Approximate values from a learned model for possibly hypothetical materials (not calculations).

Task: estimate the ML-HSE06 result for F incorporated on the O sublattice in Ge4Mn5O18 [P-42_1m, no. 113] (remark: further charges may be stable).
Answer: E(+1/0) - E_VBM 1.9 eV

Q: What does ML-r2SCAN+rVV10 with HSE06 band edges give for interstitial S in MgCd3S4 [I-42m] (remark: further charges may be stable)?
A: The E(+1/0) - E_VBM is 0.6 eV.

Task: estimate the ML-HSE06 result for O vacancy in CaZr4O9 [C2/m] (remark: further charges may be stable).
Answer: E(+1/0) - E_VBM 4.2 eV

Task: estimate the ML-r2SCAN with HSE06 band edges result for a vacant In site in radium indium oxide RaIn2O4 [P2_1/m, no. 11] (remark: further charges may be stable).
Answer: E(+1/0) - E_VBM 1.0 eV

Q: What does ML-r2SCAN+rVV10 with HSE06 band edges give for Se incorporated on the Sb sublattice in InSb (indium antimonide) [F-43m, no. 216] (remark: further charges may be stable)?
A: The E(+1/0) - E_VBM is 0.3 eV.

Q: What does ML-DD-RSH-CAM give for S on O's site in MgTiO3 [P-1] (remark: further charges may be stable)?
A: The E(+1/0) - E_VBM is 2.7 eV.

Q: What does ML-DD-RSH-CAM give for N on the Sr site in Ge4LuN7Sr [P6_3mc, no. 186] (remark: further charges may be stable)?
A: The E(+1/0) - E_VBM is 1.4 eV.

Q: What does ML-r2SCAN with HSE06 band edges give for a S interstitial in HInS4Ti [P6_3/mmc, no. 194] (remark: further charges may be stable)?
A: The E(+1/0) - E_VBM is 0.6 eV.

Q: What does ML-HSE06 give for Ge on As's site in BeGeAs2 [I-42d] (remark: further charges may be stable)?
A: The E(+1/0) - E_VBM is 0.0 eV.

Task: estimate the ML-HSE06 result for I on Te's site in InSiTe [R-3m] (remark: further charges may be stable).
Answer: E(+1/0) - E_VBM 0.9 eV

Task: estimate the ML-r2SCAN with HSE06 band edges result for N on the Ni site in nickel tungsten nitride NiW23N48 [C2, no. 5] (remark: further charges may be stable).
Answer: E(+1/0) - E_VBM 0.8 eV

Task: estimate the ML-HSE06 result for Cr incorporated on the Mg sublattice in Mg4SSe3 [Pmn2_1, no. 31] (remark: further charges may be stable).
Answer: E(+1/0) - E_VBM 1.1 eV